Machine-learning estimates, not calculations

film of P42/mnm CoGa3 (001) on Fm-3m niobium carbide (100) | ML-estimated r2SCAN+rVV10 | separation work 2.3 J/m2
film of Fd-3m TiW (110) [bcc (110)] on Fd-3m YPt2 (110) | ML-estimated r2SCAN+rVV10 | separation work 4.3 J/m2
film of P63/mmc copper scandium oxide (10-10) on Imma Ca3GeO (110) | ML-estimated r2SCAN+rVV10 | separation work 1.36 J/m2
film of P4/nmm BaZrN2 (001) on P3121 selenium (10-10) | ML-estimated r2SCAN+rVV10 | separation work 0.72 J/m2
film of Pm-3m PrMg (111) on P-3m1 magnesium iodide (0001) | ML-estimated r2SCAN+rVV10 (remark: this method failed a lab check: work of separation) | separation work 0.39 J/m2
Fm-3m CaF2(111) on R-3m NaHoS2(0001) | ML-estimated r2SCAN+rVV10 | separation work 0.49 J/m2
film of R-3 antimony triiodide (0001) on R-3 barium hexafluorostannate (11-20) | ML-estimated r2SCAN+rVV10 | separation work 0.2 J/m2
film of P-3m1 SrMg2Bi2 (0001) on Fm-3m rubidium selenide (111) | ML-estimated r2SCAN+rVV10 | separation work 0.49 J/m2
Fm-3m PtSn2(110) on R3c BiFeO3(11-20) | ML-estimated r2SCAN+rVV10 (remark: this method failed a lab check: work of separation) | separation work 0.97 J/m2
film of P4/mmm titanium aluminide (101) on Pnnm Pd2B (101) | ML-estimated r2SCAN+rVV10 | separation work 4.09 J/m2
P4/mbm YB4(001) on Fm-3m Ag(100) | ML-estimated r2SCAN+rVV10 | separation work 2.07 J/m2
titanium disilicide (111) (C54 structure)/platinum (001) interface | ML-estimated r2SCAN+rVV10 (remark: this method has passed no lab check, and failed one on pairs that react) | ideal work of separation (W_sep) 4.56 J/m2